Surrogate-model predictions

| Crystal | System | Method | Remark | Result |
|---|---|---|---|---|
| baddeleyite-type HfO2 | Zr_Hf-H_i complex | ML-predicted HSE06 | shallow levels aren't counted | thermodynamic +1/-1 level above the valence band 4 eV |
| 4H-SiC | fluorine substituting for carbon next to gallium on the carbon site | surrogate HSE06 | - | energy lowering upon pairing, F_C(+1) + Ga_C(0) → F_C–Ga_C(+1) 1.83 eV |